# Approximate values from a learned model for possibly hypothetical materials

| Crystal | Space group | System | Functional | Remark | Result |
|---|---|---|---|---|---|
| orthorhombic Bi$_2$CuMg$_3$Se$_2$ | Cmm2 | - | ML-HSE06 | - | estimated band gap E$_g$ 0.00 eV |
| tetragonal PoTa$_2$ | I4$_1$/a | - | ML-r²SCAN | - | ω$_p$ 1.93 eV |
| Sr2YbTaO6 | P21/c | - | ML-r²SCAN | - | ion-clamped dielectric constant (r²SCAN) 4.10 |
| HfSi$_2$ (010) on top of As$_2$S$_3$ (010) | - | - | ML-r²SCAN+rVV10 | this method failed a lab check | work per unit area to separate the interface into two free surfaces 1.84 J/m2 |
| monoclinic O$_{36}$Ra$_9$Sc$_3$Si$_4$V$_8$ | P2$_1$ | - | ML-r²SCAN+U | - | m$_h$* 13.8 m_0 |
| cubic BiHf$_6$In(211) surface | Pm$\bar{3}$ | - | ML-r²SCAN | - | surface energy γ 1.55 J/m2 |
| orthorhombic BaHgSe$_4$Sn | Ama2 | - | ML-r²SCAN | - | ε$_∞$ 6.41 |
| rhombohedral BO$_3$Tl | R$\bar{3}$ | temperature: 300 | ML-r²SCAN | - | isotope-pure κ$_{ph}$ at T = 300 K, averaged over directions (BTE, r2SCAN) 5.4 W m-1 K-1 |
| Pd$_3$Sn (110)/Si$_3$Ge (110) [diamond structure (100)] interface | - | - | ML-r²SCAN+rVV10 with HSE06 band edges | this method failed a lab check | Φ$_{Bn}$ 0.52 eV |
| ErS on an InGaP$_2$ (001) substrate | - | - | ML-r²SCAN | - | energy per unit interface area 0.07 J/m2 |
| hexagonal Al$_5$P$_4$Pd$_5$ | P6/mmm | - | ML-PBEsol | - | intrinsic resistivity at 300 K 33.7 uOhm cm |
| tetragonal GdPt$_2$Sc$_3$ | P4/mmm | - | ML-r²SCAN | - | modulus of elasticity in shear 39.0 GPa |
| non-crystalline tantalum silicon niobium oxide (Si/(Ta+Si+Nb) = 0.22, Nb/(Ta+Si+Nb) = 0.2) | - | - | ML-r²SCAN+rVV10 | a learned potential made the glass | E$_{form}$ -2.97 eV atom⁻¹ |
| FeMn2 | P4/mmm | (110) surface | ML-RPBE | - | adsorption energy of atomic chlorine at the GGA-RPBE level -1.53 eV |
| non-crystalline Se-As-Sb (29 at.% As and 15 at.% Sb, balance Se) | - | - | an ML model of a learned potential | - | mass density ρ$_m$ 4.59 g cm⁻³ |
| β-(Al$_{0.25}$Ga$_{0.75}$)$_2$O$_3$/β-Al$_{0.75}$In$_{0.25}$GaO$_3$ heterostructure, pseudomorphic on β-Al$_{0.25}$Ga$_{1.75}$O$_3$(001) | - | - | an ML model of a dielectric-dependent hybrid with spin–orbit coupling | this method failed a lab check | valence band offset of β-Al$_{0.5}$Ga$_{1.5}$O$_3$ with respect to β-Al$_{0.75}$In$_{0.25}$GaO$_3$ 0.05 eV |